These calculated values have been blurred a little, so none is exact

approximate HSE06 run on monoclinic HfO2, nearest-neighbor pair of a H_i interstitial and a N atom occupying an O site finished: binding energy (attraction positive) for N_O(-1) + H_i(-1) → N_O–H_i(-2) = 0.29 eV
approximate HSE06 run on wurtzite GaN, Ca substituting for Ga paired with a Ga interstitial finished: binding energy (positive if they attract) (Fermi level at mid-gap) = 2.95 eV
approximate HSE06 run on InGaZnO4 (P2/m), nitrogen on the oxygen site next to a V_Ga vacancy, an ordered alloy (remark: v_Ga can rearrange into a lower defect) finished: binding energy (positive if they attract) (N_O(0) + v_Ga(-3) → N_O–v_Ga(-3)) = -0.36 eV
approximate HSE06 run on α-Al2O3, Ga on the Al sublattice paired with N on the O sublattice at nearest-neighbour distance (remark: Ga_Al–N_O(+4) may not be converged; N_O(+4) may not be converged) finished: defect-pair binding energy for Ga_Al(0) + N_O(+4) → Ga_Al–N_O(+4) = 0.34 eV